Task: estimate the ML-r2SCAN meta-GGA result for TaAsSi in P3_212.
Answer: Young's modulus of elasticity 294 GPa

Q: What does ML-r2SCAN meta-GGA give for HfMnRh4Zr2 in P4/mmm?
A: The Young's modulus of elasticity is 149 GPa.

Task: estimate the ML-r2SCAN meta-GGA result for CaU2Sb2 in P4/mbm.
Answer: Young's modulus of elasticity 84 GPa

Q: What does ML-r2SCAN meta-GGA give for CaHf4TcPd in I4/m?
A: The Young's modulus of elasticity is 107 GPa.